Surrogate-model predictions

With surrogate r²SCAN+rVV10, we obtain for OsSb₂(010) on a rhombohedral GeTe(11-20) substrate a work of separation of 0.96 J/m².

With surrogate r²SCAN+rVV10, we obtain for P4/mmm NbIr(101) on Pnma TiSi(110) a work of separation of 4.01 J/m².

Calculations on Ti₅Al₂C₃(0001) on a CoSn₂(101) substrate with surrogate r²SCAN+rVV10 yield a work of separation of 3.49 J/m².

Calculations on Ac(111) on a Ti₅Si₄(100) substrate with surrogate r²SCAN+rVV10 yield a work of separation of 2.44 J/m².

With surrogate r²SCAN+rVV10, we obtain for Nb₃B₂(110) on a Zr(0001) substrate a work of separation of 5.1 J/m².

Calculations on Ta(110) on Al-ended Nb2AlC(0001) (211 MAX structure) with surrogate r²SCAN+rVV10 (remark: this method has passed no lab check, and failed one on pairs that react) yield a work of separation of 4.4 J/m².

With surrogate r²SCAN+rVV10, we obtain for ZrB₂(11-20) on a Cr₅B₃(001) substrate a work of separation of 5.02 J/m².

With surrogate r²SCAN+rVV10, we obtain for SrRuO₃(100) on a hexagonal GaN(11-20) substrate (remark: this method failed a lab check: work of separation) a work of separation of 1.16 J/m².

With surrogate r²SCAN+rVV10, we obtain for TiAl₃(001) on a TiRe(100) substrate a work of separation of 5.1 J/m².

With surrogate r²SCAN+rVV10, we obtain for Nb₃Te(110) on a La₂Hf₂O₇(110) substrate (remark: this method failed a lab check: work of separation) a work of separation of 1.44 J/m².

Calculations on MoSi₂(001) on a Mo₃Ga(110) substrate with surrogate r²SCAN+rVV10 yield a work of separation of 4.92 J/m².

Calculations on P63/mmc Na3P(10-10) on P41212 TeO2(101) with surrogate r²SCAN+rVV10 yield a work of separation of 1.62 J/m².

With surrogate r²SCAN+rVV10, we obtain for Pd₂Si(0001) on a hexagonal GaN(0001)B substrate (remark: this method failed a lab check: work of separation) a work of separation of 2.55 J/m².

With surrogate r²SCAN+rVV10, we obtain for CrSb(0001) on a Mg(0001) substrate a work of separation of 1.39 J/m².

Calculations on F-43m InSb(110) on Cmce P(010) with surrogate r²SCAN+rVV10 yield a work of separation of 0.25 J/m².

Calculations on I4/mmm TiAl3(001) on Pbam Y4C5(010) with surrogate r²SCAN+rVV10 yield a work of separation of 3.43 J/m².

Calculations on FeNi₃(110) on a SnO₂(110) substrate with surrogate r²SCAN+rVV10 (remark: this method failed a lab check: work of separation) yield a work of separation of 1.94 J/m².

With surrogate r²SCAN+rVV10, we obtain for Pd₃S(111) on an Y₂BiO₂(103) substrate a work of separation of 2.02 J/m².

With surrogate r²SCAN+rVV10, we obtain for Ti(0001) on a HfS₃(001) substrate (remark: this method failed a lab check: work of separation) a work of separation of 3.62 J/m².

Calculations on Rh(111) deposited on Si-terminated Mo₃Si(110) with surrogate r²SCAN+rVV10 (remark: this method has passed no lab check, and failed one on pairs that react) yield a work of separation of 4.66 J/m².

Calculations on PdGe(101) on a Cu₃Sn(021) substrate with surrogate r²SCAN+rVV10 yield a work of separation of 2.26 J/m².

With surrogate r²SCAN+rVV10, we obtain for P6/mmm MgB2(10-10) on I-42d CuInSe2(110) (remark: this method failed a lab check: work of separation) a work of separation of 1.49 J/m².

Calculations on Pd₃Sn(111) on a tetragonal YSi₂(001) substrate with surrogate r²SCAN+rVV10 yield a work of separation of 2.71 J/m².

Calculations on P63mc AlN(10-10) on I4/mmm Ca4P2O(001) with surrogate r²SCAN+rVV10 yield a work of separation of 1.16 J/m².